Estimates from a network trained on simulations for possibly hypothetical materials:

With ML-r²SCAN+U, we obtain for AlCrNbO6 (P63mc) a shear modulus of 102 GPa.
Calculations on Na$_{4}$FeNbO$_{6}$ (No. 5) with ML-r²SCAN+U yield a hole mass of 12.1 m_e.